Task: estimate the ML-r²SCAN+U result for CdCrF6K [P-31c].
Answer: separation of the two highest valence bands in the VBM spin channel 0.000 eV

Task: estimate the ML-r²SCAN+U result for CuMg30O32V [P4/mmm].
Answer: separation of the two highest valence bands in the VBM spin channel 0.242 eV

Task: estimate the ML-r²SCAN+U result for O17Rb4Si4U3 [C2/m].
Answer: separation of the two highest valence bands in the VBM spin channel 0.028 eV

Task: estimate the ML-r2SCAN result for AgCrS4Sn [Imma].
Answer: separation of the two highest valence bands in the VBM spin channel 0.005 eV